Estimates, from a fitted model

For each compound: ML-estimated thermal conductivity λ [W/(m K)]; ML-estimated bulk modulus [GPa]; ML-estimated Debye temperature θ_D [K]; ML-estimated formation enthalpy [eV/atom]; ML-estimated shear modulus [GPa]
Nd3GeAsO9 is 1.9 135 417 -3.0 57
Ga1.8Lu1.2Al5O12 is 5.1 202 661 -3.3 106
DySb0.95Bi0.05 is 13 64 232 -1.2 38.9
Sr(HO)2 is 8 31.8 337 -2.0 19.6
NaTaS2 is 6.3 90 356 -1.4 55
La3Fe5O12 is 4.3 140 460 -2.6 59
CoPt5 is 43 261 264 -0.04 83
Cu0.68Ag0.282K0.018InTe2 is 1.5 39.3 181 -0.32 17.2